Estimates for ideal, clean interfaces

crystal	functional	remark	work of separation [J/m²]
PtCoO2(01-12) [R-3m] grown on Ti3AlN(100) [Pm-3m]	ML-r2SCAN+rVV10	-	3.5
P4/mbm YB4(100) on P-3m1 HfTe2(0001)	ML-r2SCAN+rVV10	-	1
Ga(001) [Cmce] grown on ErSb(100) [Fm-3m]	ML-r2SCAN+rVV10	-	1.1
CaAg(001) [Cmcm] grown on Nb2AlC(0001) [P6_3/mmc]	ML-r2SCAN+rVV10	-	2.5
CdGeAs2(101) [I-42d] grown on GaSb(100) [F-43m]	ML-r2SCAN+rVV10	-	0.8
Pm-3m ZrRh3(111) on P63/mmc Hf3Al3C5(0001)	ML-r2SCAN+rVV10	-	4.1
VRh3(100) [Pm-3m] grown on Ni3Sn4(001) [C2/m]	ML-r2SCAN+rVV10	-	3.8
F-43m CdTe(100) on F-43m HfPdSn(100)	ML-r2SCAN+rVV10	-	1.9
P6/mmm ThNi2(10-11) on R-3m Bi(0001)	ML-r2SCAN+rVV10	-	1.4
Pm-3m NbRh3(100) on Cmcm InPO4(011)	ML-r2SCAN+rVV10	this method failed a lab check: work of separation	2.2
LaB6(111) [Pm-3m] grown on Ni(100) [Fm-3m]	ML-r2SCAN+rVV10	-	3
SrHBr(001) [P4/nmm] grown on MgGeP2(001) [I-42d]	ML-r2SCAN+rVV10	-	0.4
Yb(100) [Fm-3m] grown on IrGe(001) [Pnma]	ML-r2SCAN+rVV10	-	3
Al(100) [Fm-3m] grown on W(110) [Im-3m]	ML-r2SCAN+rVV10	-	4.4
BiGaO3(100) [Pcca] grown on BaS(100) [Fm-3m]	ML-r2SCAN+rVV10	-	0.8
P6/mmm NdGa2(10-11) on Pnnm OsSb2(010)	ML-r2SCAN+rVV10	this method failed a lab check: work of separation	1.8